InGd [Pm-3m, no. 221] | ML-r2SCAN | reflectance at the dip 53.8 %
Hf3ScC4 [Cmmm] | ML-r2SCAN | reflectance at the dip 32.0 %